Values estimated by a neural network for real and hypothetical materials (not simulated directly).

Ge–Al₀.₆₂₅Ga₀.₃₇₅P₀.₇₅Sb₀.₂₅ heterointerface (substrate: GaAs(001)) | ML-HSE06 with spin–orbit coupling (remark: this method failed a lab check) | valence-band offset (Ge minus Al₀.₆₂₅Ga₀.₃₇₅P₀.₇₅Sb₀.₂₅): 0.83 eV
InGaAs (In content 43.75%)–Al₀.₈₇₅Ga₀.₁₂₅As₀.₇₅Sb₀.₂₅ heterointerface (substrate: In₀.₃₇₅Al₀.₆₂₅As(001)) | ML-HSE06 with spin–orbit coupling (remark: this method failed a lab check) | valence-band offset (In₀.₄₃₇₅Ga₀.₅₆₂₅As minus Al₀.₈₇₅Ga₀.₁₂₅As₀.₇₅Sb₀.₂₅): 0.17 eV
In₀.₁₈₇₅Al₀.₁₂₅Ga₀.₆₈₇₅As₀.₅P₀.₅–InGaP (In content 68.75%) heterointerface (substrate: In₀.₈₁Al₀.₁₉As(001)) | ML-HSE06 with spin–orbit coupling (remark: this method failed a lab check) | valence-band offset (In₀.₁₈₇₅Al₀.₁₂₅Ga₀.₆₈₇₅As₀.₅P₀.₅ minus In₀.₆₈₇₅Ga₀.₃₁₂₅P): 0.25 eV
InGaAs (In content 37.5%)–In₀.₂₅Al₀.₆₈₇₅Ga₀.₀₆₂₅As heterointerface (substrate: InP(001)) | ML-HSE06 with spin–orbit coupling (remark: this method failed a lab check) | valence-band offset (In₀.₃₇₅Ga₀.₆₂₅As minus In₀.₂₅Al₀.₆₈₇₅Ga₀.₀₆₂₅As): 0.33 eV
In₀.₈₇₅Ga₀.₁₂₅As₀.₁₂₅P₀.₈₇₅–In₀.₀₆₂₅Ga₀.₉₃₇₅As₀.₀₆₂₅Sb₀.₉₃₇₅ heterointerface (substrate: Al₀.₇₅Ga₀.₂₅Sb(001)) | ML-HSE06 with spin–orbit coupling (remark: this method failed a lab check) | valence-band offset (In₀.₈₇₅Ga₀.₁₂₅As₀.₁₂₅P₀.₈₇₅ minus In₀.₀₆₂₅Ga₀.₉₃₇₅As₀.₀₆₂₅Sb₀.₉₃₇₅): -0.66 eV
AlGaAs (Al content 87.5%)–InGaP (In content 25%) heterointerface (substrate: GaAs(001)) | ML-HSE06 with spin–orbit coupling (remark: this method failed a lab check) | valence-band offset (Al₀.₈₇₅Ga₀.₁₂₅As minus In₀.₂₅Ga₀.₇₅P): -0.11 eV
Al₀.₈₁₂₅Ga₀.₁₈₇₅As₀.₉₃₇₅P₀.₀₆₂₅–InAlP (In content 25%) heterointerface (substrate: InAs(001)) | ML-HSE06 with spin–orbit coupling (remark: this method failed a lab check) | valence-band offset (Al₀.₈₁₂₅Ga₀.₁₈₇₅As₀.₉₃₇₅P₀.₀₆₂₅ minus In₀.₂₅Al₀.₇₅P): 0.24 eV
InAlAs (In content 81.25%)–GeSn (Sn content 6.25%) heterointerface (substrate: InAs₀.₂₅P₀.₇₅(001)) | ML-HSE06 with spin–orbit coupling (remark: this method failed a lab check) | valence-band offset (In₀.₈₁₂₅Al₀.₁₈₇₅As minus Ge₀.₉₃₇₅Sn₀.₀₆₂₅): -0.71 eV